Surrogate-model predictions

1. P4/mmm FePt(001) on P-6m2 MoC(10-10): surrogate r2SCAN+rVV10 interface separation energy 5.1 J m-2